Read every value below as a machine-learned estimate of what the stated method would give, not as a calculation or measurement. Some random noise has been added.

For Sc at an interstitial site in the first coordination shell of N on the O sublattice in HfO2 (Pca21), the ML-HSE06 association energy (energy released on pairing, with all species neutral) is 4.76 eV.
ML-HSE06 predicts the binding energy for crystalline InGaZnO4, with Ga and Zn ordered in rows in which an empty O lattice site has captured a single Pt interstitial (remark: all defects neutral) to be 2.55 eV.
With the ML-HSE06 functional, the pair binding energy (energy of the isolated neutral defects minus that of the neutral pair) for germanium with an interstitial Zr atom sitting right next to the Mn interstitial works out to 1.89 eV.
Based on ML-r2SCAN, the segregation energy per atom (most stable interface position minus a position inside the semiconductor) for the Pd5B2/Si(001) interface with the Ag_i defect (remark: an idealized interface) is estimated at -2.7 eV.
Note that the ML-HSE06 defect binding energy (pair and separate parts all uncharged, positive means bound) for a complex of Ru at a site normally held by W and interstitial Mn at nearest-neighbour separation in bulk 2H-WS2 is about 2.1 eV.
For reference, the ML-r2SCAN segregation energy per atom (most stable interface position minus a position inside the semiconductor) for Mg substituting for Si at the interface of Si(001) with an overlayer of amorphous La2O3 (remark: an idealized interface; a learned potential made the glass) is -1.8 eV.
For the total cluster binding energy for a vacancy whose nearest neighbours include one Be and three As in germanium (remark: all defects neutral), the ML-HSE06 value is about 5.35 eV.
With exchange and correlation described by ML-r2SCAN+rVV10, the relaxed separation energy per unit area for the Al(111)/C49-type TiSi2(010) interface after the addition of 4.8e14 atoms/cm² of Cl (remark: this method has passed no lab check, and failed one on pairs that react) is 0.9 J/m².
Within ML-HSE06, the binding energy for the Cl_i defect paired with one O atom in an interstitial position at nearest-neighbour distance in Si (Fd-3m) (remark: all defects neutral) comes to 0.62 eV.
System: one Sc atom in an interstitial position directly beside interstitial vanadium in Si (Fd-3m); functional: ML-HSE06; binding energy (separated minus paired, all defects neutral): 1.4 eV.
For the Tl(0001)/ζ-Fe2N-type W2C(111) boundary decorated with 9.5 atoms/nm² of P (remark: this method has passed no lab check, and failed one on pairs that react), we find the ML-r2SCAN+rVV10 work of separation to be about 1.13 J/m2.
If ML-r2SCAN is used for substitutional Bi at the interface of Nb3Sn on Si(001) (remark: an idealized interface), the resulting segregation energy per atom (most stable interface position minus a position inside the semiconductor) is -2.00 eV.
The pair binding energy for the 1NN complex of substitutional Si on the O site with one O atom in an interstitial position in TiO2 (P42/mnm) (remark: all defects neutral), according to ML-HSE06, is about 4.70 eV.
The defect-defect binding energy that ML-HSE06 assigns to C at an interstitial site and the Nb_i defect in adjacent positions in the 3C-SiC lattice (remark: all defects neutral) is 2.31 eV.
For the B-on-Si substitution sitting between the Lu (hcp) film and the SiGe(001) surface (remark: an idealized interface), the bulk-to-interface segregation energy at the ML-r2SCAN level of theory is -0.55 eV.
For the Be-on-Si substitution at the junction of AuSn and Si(110) (remark: an idealized interface), the segregation energy (minimum dopant energy over interface sites minus its energy within the semiconductor) expected from ML-r2SCAN is about -0.5 eV.
The binding energy that ML-HSE06 assigns to one O atom in place of a host Ge atom and Co at an interstitial site side by side in SiGe, ordered as zinc blende (the real alloy is random) (remark: all defects neutral) is about 2.35 eV.
